Estimated by a model fitted to DFT

surrogate r2SCAN+rVV10 gives Pm-3m FeNi3(100) on F-43m CuI(110) (remark: this method failed a lab check: work of separation) a work of separation of 1.54 J/m². surrogate r2SCAN+rVV10 gives a BeSe(111)A (F-43m)/YTaO4(001) (P2/c) junction a work of separation of 1.08 J/m². surrogate r2SCAN+rVV10 gives P-3m1 Pr2O2S(0001) on Ibam Ba2ZnBi2(110) a work of separation of 0.45 J/m². surrogate r2SCAN+rVV10 predicts that P21/c Ba3P14(010) on Pnma SrY2O4(001) has a work of separation of 0.93 J/m². surrogate r2SCAN+rVV10 predicts that Pm-3n Nb3Sn(100) on Fm-3m KH(100) (remark: this method failed a lab check: work of separation) has a work of separation of 0.93 J/m². surrogate r2SCAN+rVV10 gives a Cu2GeTe3(121) (Imm2)/YSi2(10-11) (P6/mmm) junction a work of separation of 0.95 J/m². surrogate r2SCAN+rVV10 predicts that Fm-3m Cu(110) on Cmc21 MoP2(111) has a work of separation of 2.67 J/m². surrogate r2SCAN+rVV10 predicts that a WC(11-20) (P-6m2)/Co(10-11) (P63/mmc) junction has a work of separation of 4.42 J/m². surrogate r2SCAN+rVV10 predicts that I41/amd Mo2N(100) on Cmcm VB(010) has a work of separation of 4.83 J/m². surrogate r2SCAN+rVV10 gives the interface between Os(0001) and TaN-ended Ta2N(10−11) (remark: this method has passed no lab check, and failed one on pairs that react) a work of separation of 3.81 J/m². surrogate r2SCAN+rVV10 predicts that a TiW(111) (Fd-3m) [bcc (111)]/Co2FeSi(110) (Fm-3m) junction has a work of separation of 4.92 J/m². surrogate r2SCAN+rVV10 predicts that a Sr(10-11) (P63/mmc)/TiRu(110) (Pm-3m) junction has a work of separation of 2.1 J/m². surrogate r2SCAN+rVV10 gives a Cr3C(001) (Pnma)/Na2PtO2(011) (Immm) junction (remark: this method failed a lab check: work of separation) a work of separation of 1.85 J/m². surrogate r2SCAN+rVV10 predicts that a Ta5B6(010) (Cmmm)/YMg(110) (Pm-3m) junction has a work of separation of 3.67 J/m². surrogate r2SCAN+rVV10 predicts that a SrCO3(100) (Pnma)/AlPO4(0001) (P3121) junction has a work of separation of 1.37 J/m². surrogate r2SCAN+rVV10 gives a Gd2BiO2(101) (I4/mmm)/Rh(100) (Fm-3m) junction a work of separation of 2.48 J/m². surrogate r2SCAN+rVV10 predicts that a Ni3Si(100) (Pm-3m)/NdOCl(001) (P4/nmm) junction (remark: this method failed a lab check: work of separation) has a work of separation of 0.77 J/m². surrogate r2SCAN+rVV10 predicts that a CaAg(001) (Cmcm)/Ag(111) (Fm-3m) junction has a work of separation of 1.83 J/m². surrogate r2SCAN+rVV10 gives Ccce AuSn4(001) on P-3m1 Pr2O3(0001) (remark: this method failed a lab check: work of separation) a work of separation of 0.83 J/m². surrogate r2SCAN+rVV10 predicts that a TaP(103) (I41md)/Rh(111) (Fm-3m) junction has a work of separation of 4.3 J/m². surrogate r2SCAN+rVV10 gives P63/mmc Hf(0001) on Cmcm TaB(001) a work of separation of 4.88 J/m². surrogate r2SCAN+rVV10 gives a MoP2(010) (Cmc21)/MgS(100) (Fm-3m) junction (remark: this method failed a lab check: work of separation) a work of separation of 0.4 J/m². surrogate r2SCAN+rVV10 gives a MgCu2(100) (Fd-3m)/Nb3Ge(110) (Pm-3n) junction a work of separation of 3.55 J/m². surrogate r2SCAN+rVV10 predicts that a NdSb(100) (Fm-3m)/ZrPtGe(001) (Pnma) junction has a work of separation of 1.93 J/m².